Machine-learning estimates, not calculations

With ML-predicted r2SCAN+rVV10, we obtain for Pm-3m PbTiO3(100) on Fm-3m LiF(100) a work of separation per unit area of 1.31 J m⁻².
With ML-predicted r2SCAN+rVV10, we obtain for C2/m TiO(201)/P-4m2 InGaSb2(100) [zincblende (110)] (remark: this method failed a lab check: work of separation) a work of separation per unit area of 1.58 J m⁻².